crystal & symmetry & method & predicted energy band gap [eV] \\
\hline
monoclinic Cu6Ga2Al & #12 & ML-DFT (r2SCAN) & 0.00 \\
rhombohedral Sb3AsO6 & #166 & ML-r²SCAN+rVV10 & 3.32 \\